amorphous Zr59Ti41 oxide / ML-r2SCAN with HSE06's shift (remark: a learned potential made the glass; this method failed a lab check) / estimated Tauc gap 4.3 eV